Machine-learning estimates, not calculations

formula & functional & remark & W_sep [J m-2] \\
\hline
Fm-3m PtIn2(111) on P63/m Si3N4(0001) & estimated r2SCAN+rVV10 & this method failed a lab check: work of separation & 2 \\
Rh (001) in contact with TiSi2 (001) (C49 structure) & estimated r2SCAN+rVV10 & this method has passed no lab check, and failed one on pairs that react & 5.2 \\